KVO2(CrO4) [P212121] (at 300 K) was studied in ML-r2SCAN meta-GGA, where its four phonon percent of heat carrying phonons scattering equals 21. Within ML-r2SCAN meta-GGA, CoVO4 [Cmcm] (at 300 K) is found to have a four phonon percent of heat carrying phonons scattering of 2.8. HoBi2O4I [P4/mmm] (at 300 K) was studied in ML-r2SCAN meta-GGA, where its four phonon percent of heat carrying phonons scattering equals 12. Within ML-r2SCAN meta-GGA, Rb4CuSeO6 [P-1] (at 300 K) is found to have a four phonon percent of heat carrying phonons scattering of 17. Within ML-r2SCAN+rVV10, Ba2AlSnP [P2_1/m] (temperature: 300 K) is found to have a four phonon percent of heat carrying phonons scattering of 9. Ca3BaTe4 [P4/mmm] (at 300 K) was studied in ML-r2SCAN+rVV10, where its four phonon percent of heat carrying phonons scattering equals 12. SrZnF4 [Cmc21] (at 300 K) was studied in ML-r2SCAN meta-GGA, where its four phonon percent of heat carrying phonons scattering equals 22. strontium dialuminate [Pmn2_1] (temperature: 300 K) was studied in ML-r2SCAN meta-GGA, where its four phonon percent of heat carrying phonons scattering equals 14.